Crystal  Space group  Theory  Resistivity–mean free path product (ρλ) [×10⁻¹⁶ Ω m²]
SrTi$_{15}$InCo  #25  ML-r2SCAN  33.7
ScZn4Ag8  I4/mmm  ML-r2SCAN  12.6
Mg2Co2Zr  Immm  ML-r2SCAN  25.5
HfNb$_2$Fe$_9$  #166  ML-r2SCAN  18.8
V4ZnP2Sb  P-6m2  ML-r2SCAN  31.7
Pd$_2$WO$_6$  #136  ML-r2SCAN  45.9
SrLuZn11In2  Cmc21  ML-r2SCAN  21.7
La$_2$MnPd$_4$As$_3$  #115  ML-r2SCAN  32.1
Al$_3$VAg$_6$Rh  #59  ML-r2SCAN  22.4
Ca$_2$CuSi$_2$  #127  ML-r2SCAN  22.2
ZrAg$_{15}$Te$_4$Pd$_8$Au$_4$  #65  ML-r2SCAN+rVV10  24.6
La7Ru4C9  C2/m  ML-r2SCAN  47.1
Sc$_3$GaC$_4$  #71  ML-r2SCAN  21.7
Ca$_4$Y$_2$Ga$_3$C$_3$  #143  ML-r2SCAN  34.7
ZrSc$_4$Cu$_3$Pd$_6$Au  #83  ML-r2SCAN  15.8
Sr$_8$AuIn$_2$  #160  ML-r2SCAN  60.6
Sr$_4$Ag$_3$Al  #25  ML-r2SCAN  22.1
B2 ZrZn  -  ML-r2SCAN  55.2
Zr$_6$Al$_6$CoRh$_2$  #50  ML-r2SCAN  28.6
Tl$_2$Cd$_3$BiF$_{12}$  #166  ML-r2SCAN  81
Y6Ni2As  C2/m  ML-r2SCAN+rVV10  31.0
Dy$_2$Co$_2$Zn  #71  ML-r2SCAN  20.7
Sc$_4$Ga$_3$Sn  #25  ML-r2SCAN  17.2
ZnGe$_3$Sn$_4$  #53  ML-r2SCAN  72